Estimated by a model fitted to DFT

When Be on Zr's site next to C on O's site in monoclinic ZrO2 (P21/c) is calculated with ML-estimated HSE06 (remark: shallow levels aren't counted), the E_CBM - E(0/2+) is 1.64 eV.
We ran ML-HSE06 on Hf on Zr's site next to interstitial Co in HfZrO4 (Pc) (an ordered alloy) and found that its binding energy Eb (isolated defects minus complex) for neutral pair from neutral constituents is 0.19 eV.
We ran ML-HSE06 on diffusion of interstitial germanium in ZnSe (-2 charge state) and found that its migration barrier is 0.96 eV.
When diffusion of carbon-site tin via carbon vacancies in 4H-SiC (-2 charge state) is calculated with ML-predicted HSE06, the migration barrier is 4.45 eV.